| Formula | Space group | Case | Method | Remark | Result |
|---|---|---|---|---|---|
| amorphous Sc0.7P0.3O1.8 on Si | - | - | ML-r2SCAN with hybrid band edges | a learned potential made the glass; this method failed a lab check | conduction band offset (CBO, the insulator relative to the semiconductor) 2.3 eV |
| U5Mo | P6mm, hexagonal | neutral missing Mo atom (v_Mo), μ_Mo at the Mo-rich limit | ML-r2SCAN+rVV10 | - | energy of formation 2.4 eV |
| amorphous Zr52Mg33Te15 oxide | - | - | ML-r2SCAN+rVV10 | a learned potential made the glass | dens. 4.9 g/cc |
| a-SnZnGeOx (Sn:Zn:Ge = 46:35:19) | - | - | ML-DFT (r2SCAN) | a learned potential made the glass | DC dielectric constant 13 |
| NaSmSe2 | R-3m, rhombohedral | - | ML-r2SCAN and r2SCAN+rVV10 | - | static dielectric constant κ 14 |
| NbIrZn | Pnma, orthorhombic | Zn_Ir–Ir_Zn double antisite, charge: 0 | ML-DFT (r2SCAN) | - | close anti-site pair energy 0.9 eV |
| CuCa7Sb8S16F8 | P1, triclinic | - | ML-DFT (r2SCAN) | - | high-frequency dielectric constant ε∞ (r2SCAN) 7.0 |
| zinc-blende ZnTe(110)/rhombohedral RbSmO2(0001) interface | - | - | ML-r2SCAN+rVV10 | this method failed a lab check | ideal work of separation 0.2 J/m^2 |
| Re(0001) on BeO(10−10) (wurtzite structure) | - | - | ML-r2SCAN+rVV10 with HSE06 band edges | - | n-type SBH 5.4 eV |
| a-Si–Sb–Te–Se (15 at.% Si, 15 at.% Sb, 64 at.% Te and 6 at.% Se) | - | - | ML-r2SCAN+D3 | a learned potential made the glass | formation energy E_f 0.0 eV per atom |
| β-Al0.75Ga1.25O3/β-AlIn0.5Ga0.5O3 heterostructure grown on β-Al1.5Ga0.5O3(−201) | - | - | an ML model of a dielectric-dependent hybrid with spin–orbit coupling | this method failed a lab check | conduction band offset (second layer relative to the first layer) -0.5 eV |
| SrVO3/Si(100) stack, with Pt segregation | - | - | ML-DFT (r2SCAN) | - | interfacial energy γ -1.4 J/m^2 |